Surrogate-model predictions

When the O_i defect next to an extra Cl atom between lattice sites in 4H-SiC is calculated with ML-predicted HSE06, the pair binding energy (Cl_i(+1) + O_i(0) → Cl_i–O_i(+1)) is 1.21 eV.
We ran ML-predicted r2SCAN on Co on interstitial sites with charge +3 in monoclinic ZrO2 and found that its migration barrier is 3.45 eV.
We ran estimated HSE06 on the Hf_Ga-Se_O pair in InGaZnO4 (P2/m) (an ordered alloy) (remark: shallow levels aren't counted) and found that its transition level above valence band (+3/+1) is 0.59 eV.
We ran estimated r2SCAN on interstitial C atoms in the +2 charge state in Ga2O3 (β-phase) and found that its migration barrier is 1.25 eV.
When the F_i defect next to the I-on-O substitution in monoclinic HfO2 is calculated with estimated HSE06 (remark: shallow levels aren't counted), the +4/+2 level, VBM-referenced is 0.73 eV.
We ran ML-HSE06 on the first-neighbour pair formed by an interstitial Na atom and F at a site normally held by N in wurtzite GaN and found that its charge-neutral pair binding energy is 0.44 eV.
We ran ML-HSE06 on Li substituting for Al adjacent to Te on the O sublattice in sapphire (Al2O3) and found that its binding energy (positive if they attract) (Li_Al(+1) + Te_O(+3) → Li_Al–Te_O(+4)) is 5.25 eV.